Machine-learning estimates for possibly hypothetical materials (not first-principles results)

Calculations on the tetragonal Ca-Ag-Mn compound CaAg6Mn2(112) surface [#123] with an ML model of the study of adsorption in HSE06+D4 (starting from r²SCAN's structures) yield an E_ads of COOH (HSE06+D4) of -1.5 eV.
With an ML model of the study of adsorption in HSE06+D4 (starting from r²SCAN's structures), we obtain for the monoclinic zirconium nickel germanide Zr3NiGe3(001) surface [#12] an adsorption energy ΔE_O calculated with HSE06+D4 of -1.3 eV.
Calculations on the (110) surface of PtGa [P213] with ML-RPBE yield a ΔE_H (RPBE) of -0.1 eV.
With an ML model of the study of adsorption in HSE06 (starting from r²SCAN's structures), we obtain for the tetragonal Ni-Be-Zn compound Ni2Be2Zn(110) surface [#139] an E_ads(H) from HSE06 of -0.6 eV.